Estimated by a model fitted to DFT

4H-SiC, Cl on C's site next to interstitial Na by surrogate HSE06 -> binding energy of the complex formed via Cl_C(+1) + Na_i(+1) → Cl_C–Na_i(+2) 0.16 eV
θ-Al2O3 in C2/m, complex of an interstitial Co atom and one P atom in place of a host O atom at nearest-neighbour separation by estimated HSE06 (remark: shallow levels aren't counted) -> thermodynamic charge transition level (0/-1) from the valence band 6.06 eV
diamond cubic Si in Fd-3m, complex of a missing Si atom and an extra, interstitial Cu atom by estimated HSE06 (remark: shallow levels aren't counted) -> transition level above valence band (0/-1) 0.66 eV
diamond, extra Cl atom between lattice sites paired with a single I atom replacing C at nearest-neighbour distance by estimated HSE06 (remark: shallow levels aren't counted) -> ε(-1/-2) above the valence band maximum 4.99 eV
B1 MgO, interstitial Cr next to interstitial Ni by ML-estimated HSE06 -> charge-conserving binding energy for Cr_i(0) + Ni_i(0) → Cr_i–Ni_i(0) 0.65 eV
wurtzite GaN, single F atom replacing N immediately neighbouring substitutional C on the N site by ML-HSE06 -> binding energy (positive if they attract) (Fermi level at the conduction band's bottom) 0.42 eV
zinc-blende GaAs in F-43m, complex of a hydrogen atom at an interstitial site and a sodium interstitial by surrogate HSE06 (remark: shallow levels aren't counted) -> +2/0 level below the conduction band minimum 0.92 eV
InGaZnO4 in P2/m, Ca on In's site next to Ta on Zn's site, an ordered alloy by ML-predicted HSE06 -> energy lowering upon pairing, Ca_In(-1) + Ta_Zn(+3) → Ca_In–Ta_Zn(+2) 0.98 eV
monoclinic Ga2O3, C on the Ga sublattice next to As occupying one O site by surrogate HSE06 -> energy gain upon As_O(-1) + C_Ga(+1) → As_O–C_Ga(0) 2.23 eV
WSe2 in P63/mmc, migration of interstitial Mo, bulk 2H, charge +3 by ML-predicted r2SCAN -> migration barrier 1.45 eV
m-HfO2, nearest-neighbor pair of a vacancy on the Hf site and Mo in place of one Hf atom by estimated HSE06 -> binding energy of the -3 complex 1.35 eV
La2O3, +3 state of the Sc interstitial, hexagonal by ML-predicted HSE06 -> migration barrier 1.35 eV
wurtzite AlN, S_N substitution paired with interstitial Be by ML-predicted HSE06 -> charge-neutral pair binding energy 0.44 eV
rhombohedral LaAlO3, nearest-neighbor pair of a Ti atom occupying a La site and Ga in place of one La atom by ML-predicted HSE06 (remark: shallow levels aren't counted) -> energy of the +1/0 transition above the valence band top 3.29 eV
Ge, interstitial Fe atom in charge state +2, diamond-cubic by surrogate r2SCAN -> migration energy 0.49 eV
bulk 2H-MoS2, Hf_Mo-Ta_Mo pair by ML-estimated HSE06 (remark: shallow levels aren't counted) -> ε(-1/-2) − E_V 0.58 eV
HfZrO4 in Pc, As_O substitution next to Be substituting for Zr, an ordered alloy by ML-estimated HSE06 -> binding energy (attraction positive) for As_O(+5) + Be_Zr(-2) → As_O–Be_Zr(+3) 4.85 eV
monoclinic ZrO2, single O vacancy immediately neighbouring Be occupying one Zr site by ML-predicted HSE06 -> binding energy (positive if they attract) (Be_Zr(-2) + v_O(+1) → Be_Zr–v_O(-1)) 1.12 eV
alpha-quartz SiO2, nearest-neighbor pair of a Fe atom at an interstitial site and Sn in place of one Si atom by ML-predicted HSE06 -> complex binding energy, Sn_Si(-1) + Fe_i(-1) → Sn_Si–Fe_i(-2) 0.97 eV
ceria (CeO₂), defect pair of interstitial Fe and interstitial vanadium by surrogate HSE06 (remark: shallow levels aren't counted) -> (+/0) defect level above the top of the valence band 3.06 eV
α-quartz GeO2 in P3121, Cl atom occupying an O site next to substitutional La on the Ge sublattice by ML-estimated HSE06 -> energy gain upon Cl_O(+1) + La_Ge(0) → Cl_O–La_Ge(+1) 1.07 eV
BeO, 0 state of Ti(i), wurtzite by surrogate r2SCAN -> migration barrier 1.23 eV
cubic Sc2O3 in Ia-3, 1NN complex of Mg at a site normally held by Sc with substitutional Ta on the Sc site by ML-HSE06 -> charge-neutral pair binding energy 4.4 eV
SrTiO3, W interstitial [+3], tetragonal by ML-estimated r2SCAN -> energy barrier for diffusion (excluding formation) 2.01 eV